Surrogate-model predictions

According to surrogate r2SCAN+rVV10, hexagonal PdTe(0001) with a cubic ScS(100) overlayer has a work of separation of 1.67 J/m².